| formula | space group | system | method | remark | result |
|---|---|---|---|---|---|
| AlCu3 | Pmmn | migration of the Cu vacancy, path: the easiest | ML-r2SCAN on a learned potential's paths | - | migration energy ΔEm 0.8 eV |
| CuPd(110) on Y2SiO5(001) (X2 oxyorthosilicate structure) | - | - | ML-r2SCAN+rVV10 with HSE06 band edges | - | ΦBn 3.8 eV |
| Pt2Pd2Fe (041) surface | Cmmm | - | ML-r2SCAN | - | specific surface energy 1.9 J m⁻² |
| a-Zr₀.₅₈Hf₀.₂₄La₀.₁₈O₀.₈₅₈N₀.₇₀₂ | - | - | ML-r2SCAN+rVV10 | a learned potential made the glass | density ρ 6.7 g/cm3 |
| Pd5Ti3 (110) surface | P4/mmm | - | ML-r2SCAN | - | specific surface energy 1.7 J m⁻² |
| Al2Rb2Si3O8 | P42/mbc | temperature: 300 K | ML-r2SCAN | - | lattice thermal conductivity κl in the absence of isotopic disorder 2.7 W/m-K |
| LaHg2 | P6/mmm | (10-10) surface | ML-r2SCAN+rVV10 | - | E_vac − EF 4.1 eV |
| Sr2CaH6P4O16 (101) surface | P21/c | from the bulk band edges | ML-HSE06 | - | ionization potential 8.3 eV |
| melt-quenched amorphous potassium zirconium hafnium oxide (K0.67Zr0.23Hf0.1O0.995) | - | - | ML-r2SCAN with HSE06's shift | a learned potential made the glass; this method failed a lab check | estimated optical band gap Eg from the Tauc plot 4.4 eV |
| In (indium) | I4/mmm | dilute Rh impurity | ML-r2SCAN | - | solution energy relative to the elemental solute -0.1 eV |
| OsNa4H6 | P21 | - | ML-r2SCAN | - | conduction-band effective mass 0.8 m0 |
| Ga2La3BaGe2 | P21/m | - | ML-r2SCAN | - | intraband plasma frequency 1.7 eV |
| Ti2Zn2CdIn2SnO12 | P-4 | - | ML-r2SCAN | - | bulk modulus 176 GPa |
| ordered GaGe2Te1.5Se1.5 | C2/m | neutral Ge vacancy defect (VGe), Ge-rich limit | ML-r2SCAN+rVV10 | - | defect formation enthalpy ΔHf 0.2 eV |
| Hf2TiO2 | I4/mmm | - | ML-r2SCAN | - | intraband plasma frequency 3.6 eV |
| Au3Cu3Zn2Y8 | R3m | - | ML-r2SCAN | - | shear modulus 29 GPa |
| Pt3Ir6FeSc3Zr3 | R3m | neutral Zr vacancy defect (VZr), Zr-rich limit | ML-r2SCAN | - | defect formation enthalpy ΔHf 3.2 eV |
| 1L-HfS2 contacted by Ru(10-10) | - | - | ML-r2SCAN+rVV10 | - | work of adhesion W_adh for rigid separation 2.1 J m⁻² |
| NpPu4O10 | I4/m | - | ML-r2SCAN+U | without LO-TO splitting | maximum zone-center phonon frequency (no LO-TO splitting) 550 1/cm |
| AlN(000-1) contacted by MgIr2 | - | - | ML-r2SCAN | - | γ_int 1.8 J m⁻² |
| melt-quenched amorphous Se-Ga-S-Sb (18 at.% Ga, 12 at.% S and 11 at.% Sb, balance Se) | - | - | ML-r2SCAN+D3 | a learned potential made the glass | energy of formation (E_form) -0.3 eV/atom |
| H28C26N6O3 | F222 | O vacancy defect (VO) | ML-DD-RSH-CAM | further charges may be stable | (+1/0) thermodynamic transition level above the valence band edge 1.5 eV |
| YNi4Sc | P-6m2 | (11-20) surface | ML-r2SCAN | - | E_vac − EF 3.8 eV |
| GeO2(0001) (quartz structure) with a Cr(110) overlayer | - | - | ML-r2SCAN+rVV10 with HSE06 band edges | - | ΦBn 0.9 eV |
| double-layer OsCl3 | - | - | ML-r2SCAN+rVV10 | this method failed a lab check | work of adhesion 0.23 J m⁻² |
| Ga4HgSb4Te | R3m | substitutional P on the Te site (PTe) | ML-r2SCAN+rVV10 with HSE06 band edges | further charges may be stable | (0/-1) thermodynamic transition level above the valence band edge 0.0 eV |
| NdSb(100) (Fm-3m) on Bi(0001) (R-3m) | - | - | ML-r2SCAN+rVV10 | this method failed a lab check | interfacial work of separation 0.5 J m⁻² |
| double-layer WCu2Se4 | - | - | ML-r2SCAN+rVV10 | this method failed a lab check | work of adhesion 0.31 J m⁻² |
| matlockite-type samarium oxychloride | - | - | ML-r2SCAN | - | bulk modulus 84 GPa |
| TlTaO4 | Pnma | - | ML-r2SCAN | - | electronic dielectric constant 5.8 |
| Zr4K8Se9O3 | P21 | - | ML-r2SCAN+rVV10 | - | estimated VBM–CBM gap 2.3 eV |
| Zr (zirconium) | P6/mmm | dilute Pd impurity | ML-r2SCAN | - | solution energy relative to the elemental solute -0.6 eV |